Rough figures, taken from calculations and perturbed at random.

For B incorporated on Al or Ga sites at the Al0.25Ga0.75As/GaAs(001) heterojunction interface (0.78×10¹⁴ per cm²), we find the approximate r2SCAN segregation energy (from the interior of GaAs) to be -0.01 eV.
Applied to Sn incorporated on Ga or In sites at the In0.25Ga0.75N/GaN(0001) heterojunction interface (2.85×10¹⁴ per cm²), approximate r2SCAN gives the segregation energy (from the interior of In0.25Ga0.75N) as about -0.07 eV.
For Sn incorporated on Al or Ga sites at the AlAs/GaAs(001) heterojunction interface (0.78×10¹⁴ per cm²), the segregation energy (from the interior of GaAs) expected from approximate r2SCAN is 0.0 eV.
Applied to Al incorporated on Ge or Si sites at the boundary between the Ge layer and the underlying Si(110) (1.59×10¹⁴ per cm²), approximate HSE06 gives the segregation energy (from the interior of Si) as about -0.57 eV.
The approximate r2SCAN segregation energy (from the interior of Si0.5Ge0.5) for the Na interstitial at the interface between Si0.5Ge0.5 and the Si(001) substrate (1.69×10¹⁴ per cm²) (remark: the alloy is an ordered stand-in) is 0.00 eV.
Approximate r2SCAN | Si incorporated on Al or In sites at the In0.5Al0.5As/InP(001) heterojunction interface (1.43×10¹⁴ per cm²) | segregation energy (from the interior of In0.5Al0.5As) | about -0.30 eV
Approximate HSE06 predicts the segregation energy (from the interior of Si0.75Ge0.25) for B in place of Ge or Si at the interface of Si0.75Ge0.25 on Si(001) (1.69×10¹⁴ per cm²) (remark: the alloy is an ordered stand-in) to be about 0.06 eV.
Applied to Ga incorporated on Al or In sites at the In0.5Al0.5As/InP(001) heterojunction interface (1.43×10¹⁴ per cm²), approximate HSE06 gives the segregation energy (from the interior of In0.5Al0.5As) as about 0.0 eV.
Turning to an interstitial fluorine atom at the interface of In0.5Al0.5P grown on (001)-oriented In0.5Ga0.5P (0.78×10¹⁴ per cm²), the approximate r2SCAN segregation energy (from the interior of In0.5Ga0.5P) amounts to about -0.6 eV.
This section concerns Mg incorporated on Ge or Si sites at the boundary between the Ge layer and the underlying Si(111) (1.95×10¹⁴ per cm²), whose segregation energy (from the interior of Si) in approximate r2SCAN is about -0.95 eV.
With exchange and correlation described by approximate r2SCAN, the segregation energy (from the interior of In0.5Al0.5As) for Mn incorporated on Al or In sites at the In0.5Al0.5As/InP(001) heterojunction interface (1.43×10¹⁴ per cm²) is about 0.03 eV.
For the segregation energy (from the interior of Si0.75Ge0.25) of Zn in place of Ge or Si at the interface of Si on Si0.75Ge0.25(001) (1.66×10¹⁴ per cm²) (remark: the alloy is an ordered stand-in), approximate HSE06 yields -0.04 eV.
When Al substituting for Ge or Si at the Si0.75Ge0.25/Si(001) heterointerface (1.69×10¹⁴ per cm²) (remark: the alloy is an ordered stand-in) is treated with approximate r2SCAN, the segregation energy (from the interior of Si) is -0.2 eV.
